Rough figures, taken from calculations and perturbed at random

At the approximate HSE06 level, diffusing In interstitials, q = +3 in ZnTe in F-43m (zinc-blende) (remark: In r2SCAN a form with the displaced host atom further from the guest, or the host further rearranged, lies up to 0.9 eV below the lowest compact form) shows a diffusion barrier (in all three dimensions) of 0.55 eV.